{"formula": "Fm-3m SnF3(110)/F-43m SiGe(110) junction, coincidence cell 2", "xc": "ML-r2SCAN+rVV10", "remark": "this method failed a lab check", "work per unit area to separate the interface into two free surfaces [J m-2]": 1.05}
{"formula": "F-43m ZnS(110) on Fm-3m Cs2TeCl6(111)", "xc": "ML-r2SCAN+rVV10", "remark": "this method failed a lab check", "work per unit area to separate the interface into two free surfaces [J m-2]": 0.26}
{"formula": "Cm AlGa3N4(010) [wurtzite (11-20)] on F-43m AlP(110)", "xc": "ML-r2SCAN+rVV10", "remark": "this method failed a lab check", "work per unit area to separate the interface into two free surfaces [J m-2]": 1.49}
{"formula": "Pnma Sr3SiO(100)/R-3m Bi2Se3(0001) junction", "xc": "ML-r2SCAN+rVV10", "remark": "this method failed a lab check", "work per unit area to separate the interface into two free surfaces [J m-2]": 1.16}
{"formula": "Pm-3m ThTe(100)/Cmce Ba2PdF6(100) junction", "xc": "ML-r2SCAN+rVV10", "remark": "this method failed a lab check", "work per unit area to separate the interface into two free surfaces [J m-2]": 3.91}
{"formula": "P21/m Ta2Se3(10-1)/P63/mmc InGaO3(0001) junction", "xc": "ML-r2SCAN+rVV10", "remark": "this method failed a lab check", "work per unit area to separate the interface into two free surfaces [J m-2]": 0.61}
{"formula": "I41/a NbO2(100) on P63/mmc AgAlO2(10-10)", "xc": "ML-r2SCAN+rVV10", "remark": "this method failed a lab check", "work per unit area to separate the interface into two free surfaces [J m-2]": 1.03}
{"formula": "R-3m GeSb2Te4(0001)/P42/mnm ZnF2(110) junction", "xc": "ML-r2SCAN+rVV10", "remark": "this method failed a lab check", "work per unit area to separate the interface into two free surfaces [J m-2]": 0.26}
{"formula": "P41212 SiO2(101) on P-3m1 SiTe2(0001)", "xc": "ML-r2SCAN+rVV10", "remark": "this method failed a lab check", "work per unit area to separate the interface into two free surfaces [J m-2]": 0.90}
{"formula": "I4/mmm MoSi2(001)/I4/m XeIF7(112) junction", "xc": "ML-r2SCAN+rVV10", "remark": "this method failed a lab check", "work per unit area to separate the interface into two free surfaces [J m-2]": 3.09}
{"formula": "F-43m ZnSe(100)/P63/mmc BN(0001) junction", "xc": "ML-r2SCAN+rVV10", "remark": "this method failed a lab check", "work per unit area to separate the interface into two free surfaces [J m-2]": 0.33}
{"formula": "P63/mmc Ti(0001)/F-43m SiGe(110) junction", "xc": "ML-r2SCAN+rVV10", "remark": "this method failed a lab check", "work per unit area to separate the interface into two free surfaces [J m-2]": 3.64}
{"formula": "C2/c Ta2O5(100)/Fd-3m C(110) junction", "xc": "ML-r2SCAN+rVV10", "remark": "this method failed a lab check", "work per unit area to separate the interface into two free surfaces [J m-2]": 1.63}
{"formula": "P3221 SiO2(10-10)/Pnma SnSe(100) junction", "xc": "ML-r2SCAN+rVV10", "remark": "this method failed a lab check", "work per unit area to separate the interface into two free surfaces [J m-2]": 1.15}
{"formula": "P6/mmm LaZn5(0001)/Pm-3n Mo3Ga(111) junction", "xc": "ML-r2SCAN+rVV10", "remark": "this method failed a lab check", "work per unit area to separate the interface into two free surfaces [J m-2]": 4.04}
{"formula": "Fm-3m CrN(100) on Im-3m W(100)", "xc": "ML-r2SCAN+rVV10", "remark": "this method failed a lab check", "work per unit area to separate the interface into two free surfaces [J m-2]": 4.85}
{"formula": "Fm-3m PbS(110)/P21/c TaON(100) junction", "xc": "ML-r2SCAN+rVV10", "remark": "this method failed a lab check", "work per unit area to separate the interface into two free surfaces [J m-2]": 0.66}
{"formula": "P4/nmm BiOI(001)/I-4 Cu2ZnSnS4(001) junction, coincidence cell 3", "xc": "ML-r2SCAN+rVV10", "remark": "this method failed a lab check", "work per unit area to separate the interface into two free surfaces [J m-2]": 0.35}
{"formula": "Pnma Ni3B(010) on Fm-3m ZrO2(110), fit 3", "xc": "ML-r2SCAN+rVV10", "remark": "this method failed a lab check", "work per unit area to separate the interface into two free surfaces [J m-2]": 2.40}
{"formula": "P63mc GaN(10-10)/R-3m Ba3P2O8(0001) junction", "xc": "ML-r2SCAN+rVV10", "remark": "this method failed a lab check", "work per unit area to separate the interface into two free surfaces [J m-2]": 0.75}
{"formula": "Pm-3m BaZrO3(100)/C2/m Ga4GeO8(001) junction", "xc": "ML-r2SCAN+rVV10", "remark": "this method failed a lab check", "work per unit area to separate the interface into two free surfaces [J m-2]": 1.65}
{"formula": "Im-3m Li(110)/Fd-3m LaNi2(111) junction, coincidence cell 2", "xc": "ML-r2SCAN+rVV10", "remark": "this method failed a lab check", "work per unit area to separate the interface into two free surfaces [J m-2]": 1.48}
{"formula": "I41/amd SrCu2O2(100)/I-42m Ag2ZnSnS4(001) junction", "xc": "ML-r2SCAN+rVV10", "remark": "this method failed a lab check", "work per unit area to separate the interface into two free surfaces [J m-2]": 1.02}
{"formula": "Fd-3m ScNi2(111) on R-3m Bi2Te3(0001)", "xc": "ML-r2SCAN+rVV10", "remark": "this method failed a lab check", "work per unit area to separate the interface into two free surfaces [J m-2]": 2.05}
{"formula": "R-3m RbSmSe2(0001)/I4/m Hf5Te4(110) junction", "xc": "ML-r2SCAN+rVV10", "remark": "this method failed a lab check", "work per unit area to separate the interface into two free surfaces [J m-2]": 0.24}
{"formula": "P63/mmc Re(10-10)/Imm2 SrSi6N8(010) junction", "xc": "ML-r2SCAN+rVV10", "remark": "this method failed a lab check", "work per unit area to separate the interface into two free surfaces [J m-2]": 2.84}
{"formula": "Fd-3m MgIn2S4(100)/Ibam GeS2(010) junction", "xc": "ML-r2SCAN+rVV10", "remark": "this method failed a lab check", "work per unit area to separate the interface into two free surfaces [J m-2]": 0.15}
{"formula": "Fd-3m ZrMo2(111)/P42/mnm GeO2(110) junction", "xc": "ML-r2SCAN+rVV10", "remark": "this method failed a lab check", "work per unit area to separate the interface into two free surfaces [J m-2]": 3.23}
{"formula": "I41/amd Sn(100)/I4/mmm Pt2Si(101) junction", "xc": "ML-r2SCAN+rVV10", "remark": "this method failed a lab check", "work per unit area to separate the interface into two free surfaces [J m-2]": 1.97}
{"formula": "Fm-3m YN(100)/R-3m RbErS2(0001) junction, coincidence cell 2", "xc": "ML-r2SCAN+rVV10", "remark": "this method failed a lab check", "work per unit area to separate the interface into two free surfaces [J m-2]": 0.21}
{"formula": "P63mc GaN(11-20) on Pnma SnSe(100)", "xc": "ML-r2SCAN+rVV10", "remark": "this method failed a lab check", "work per unit area to separate the interface into two free surfaces [J m-2]": 0.76}
{"formula": "Fm-3m CaF2(110) on R-3m GeSb2Te4(0001)", "xc": "ML-r2SCAN+rVV10", "remark": "this method failed a lab check", "work per unit area to separate the interface into two free surfaces [J m-2]": 0.25}